Formula	Method	Remark	Work of separation [J/m²]
KBr(100) on BaHfN2(001)	ML-r2SCAN+rVV10	this method failed a lab check	0.4
AlTaO4(010) on RuB2(001)	ML-r2SCAN+rVV10	this method failed a lab check	2.0
Li2Te(111) on CuAl2(110)	ML-r2SCAN+rVV10	this method failed a lab check	0.6
Nb3Se4(10-10) on trigonal GeO2(10-11)	ML-r2SCAN+rVV10	this method failed a lab check	1.6
Zr5Al3C(10-11) on SnO2(100), coincidence cell 2	ML-r2SCAN+rVV10	this method failed a lab check	4.1
ZrRh3(110) on GeS(100), coincidence cell 3	ML-r2SCAN+rVV10	this method failed a lab check	2.8
Ba2ZnAs2(110) on Cu2O(111)	ML-r2SCAN+rVV10	this method failed a lab check	1.3
P4/nmm PbClF(001) on Cmcm Ta3N5(001)	ML-r2SCAN+rVV10	this method failed a lab check	0.5
RbTbS2(10-14) on Zr5Te4(110)	ML-r2SCAN+rVV10	this method failed a lab check	0.7
PbSe(100) on K3Bi(0001)	ML-r2SCAN+rVV10	this method failed a lab check	0.5
Fd-3m C(110) on I-42d MgGeAs2(100)	ML-r2SCAN+rVV10	this method failed a lab check	2.5
I41md NbAs(001) on Pbam Ca2SnO4(010)	ML-r2SCAN+rVV10	this method failed a lab check	3.3
Y4C5(010) on cubic C(111)	ML-r2SCAN+rVV10	this method failed a lab check	4.3
P2/c Lu2WO6(101) on Fm-3m SnTe(100)	ML-r2SCAN+rVV10	this method failed a lab check	0.6
CaO2(001) on B4C(010)	ML-r2SCAN+rVV10	this method failed a lab check	4.6
R-3m Bi2Te3(0001) on P63/mmc MoTe2(0001)	ML-r2SCAN+rVV10	this method failed a lab check	0.3
NbIr(101) on ThSe2(101)	ML-r2SCAN+rVV10	this method failed a lab check	1.9
SrNb2O6(011) on ZnCl2(010)	ML-r2SCAN+rVV10	this method failed a lab check	0.8
TiN(100) on CuInSe2(101)	ML-r2SCAN+rVV10	this method failed a lab check	0.8
P42/mnm MgF2(110) on Pn-3m Cu2O(110), fit 2	ML-r2SCAN+rVV10	this method failed a lab check	0.7
ScPt(110) on Rb2PbCl6(111)	ML-r2SCAN+rVV10	this method failed a lab check	2.2
SrRuO3(010) on BaHBr(001)	ML-r2SCAN+rVV10	this method failed a lab check	0.9
CdSnAs2(110) on CuGaSe2(101)	ML-r2SCAN+rVV10	this method failed a lab check	0.7
R3m InGaZnO4(11-20) on P6/mmm HfB2(10-11)	ML-r2SCAN+rVV10	this method failed a lab check	2.4
Rh(111) on CoAl(100), coincidence cell 3	ML-r2SCAN+rVV10	this method failed a lab check	5.5
SrCN2(01-12) on GaAs(100)	ML-r2SCAN+rVV10	this method failed a lab check	0.7
AlP(110) on Zr(10-10)	ML-r2SCAN+rVV10	this method failed a lab check	2.8
Pmn21 WTe2(001) on P3221 SiO2(10-10)	ML-r2SCAN+rVV10	this method failed a lab check	0.4
NdScO3(101) on TiN(100)	ML-r2SCAN+rVV10	this method failed a lab check	1.7
Nb(110) on Ca2GeO4(100)	ML-r2SCAN+rVV10	this method failed a lab check	1.1
I4/mmm Hf3Te2(001) on Fm-3m CeO2(111)	ML-r2SCAN+rVV10	this method failed a lab check	0.4
Fd-3m LaPt2(111) on P63/mmc InGaO3(0001), fit 2	ML-r2SCAN+rVV10	this method failed a lab check	3.1